Estimates for ideal, clean interfaces

We ran ML-predicted r2SCAN+rVV10 on Sr$_{3}$SnO(110) (Pm$\bar{3}$m) grown on Mo$_{3}$Ge(100) (Pm$\bar{3}$n) and found that its W$_{sep}$ is 1.7 J/m2. When Bi(0001) (R$\bar{3}$m) grown on ZrGeTe$_{4}$(010) (Cmc2$_{1}$) is calculated with ML-predicted r2SCAN+rVV10 (remark: this method failed a lab check: work of separation), the W$_{sep}$ is 0.3 J/m2.